Machine-learning estimates, not calculations

When P4/nmm NdOCl(001) on P213 RuSi(100) is calculated with ML-r2SCAN+rVV10, the work of separation is 0.6 J/m².

We ran ML-r2SCAN+rVV10 on a film of Heusler Co2FeGa(100) on tetragonal CoPt(001) and found that its work of separation is 4.95 J/m².

We ran ML-r2SCAN+rVV10 on Fm-3m PaAs(100) on P42/nmc ZrO2(100) (remark: this method failed a lab check: work of separation) and found that its work of separation is 1.32 J/m².

When a film of AlB2-type ThNi2(10-11) on β′-TaRu(110) is calculated with ML-r2SCAN+rVV10, the work of separation is 3.89 J/m².

When a film of rhombohedral Ni3S2(21-31) on cubic FeNi3(110) is calculated with ML-r2SCAN+rVV10, the work of separation is 2.69 J/m².

We ran ML-r2SCAN+rVV10 on a film of orthorhombic RuB2(100) on hexagonal Nb2AlC(0001) and found that its work of separation is 5.08 J/m².

When a film of hexagonal PtSb(10-10) on cubic CdS(100) is calculated with ML-r2SCAN+rVV10 (remark: this method failed a lab check: work of separation), the work of separation is 0.57 J/m².

We ran ML-r2SCAN+rVV10 on a film of trigonal Ge2Sb2Te5(0001) on fluorite CaF2(110) and found that its work of separation is 0.27 J/m².

We ran ML-r2SCAN+rVV10 on Pm-3m CsAu(100) on Imma Zn2SnO4(001) [spinel (100)] and found that its work of separation is 1.03 J/m².

We ran ML-r2SCAN+rVV10 on P42/nmc ZrO2(100) on P42/nmc HfO2(001) and found that its work of separation is 2.13 J/m².

We ran ML-r2SCAN+rVV10 on a film of cubic Mo3Ga(100) on tetragonal Nb3Si2(100) and found that its work of separation is 4.64 J/m².

When a film of tetragonal MoSi2(001) on cubic CsHgF3(100) is calculated with ML-r2SCAN+rVV10 (remark: this method failed a lab check: work of separation), the work of separation is 2.7 J/m².

We ran ML-r2SCAN+rVV10 on a film of α-V3S(100) on trirutile MgSb2O6(100) (remark: this method failed a lab check: work of separation) and found that its work of separation is 4.08 J/m².

When Pbam Ru5Si3(100) on P3121 GaPO4(0001) is calculated with ML-r2SCAN+rVV10 (remark: this method failed a lab check: work of separation), the work of separation is 2.22 J/m².

We ran ML-r2SCAN+rVV10 on a film of cubic Fe3O4(110) on tetragonal TiAl(110) and found that its work of separation is 2.94 J/m².

We ran ML-r2SCAN+rVV10 on P63/mcm Hf5Si3(0001) on Im-3m W(110) and found that its work of separation is 4.68 J/m².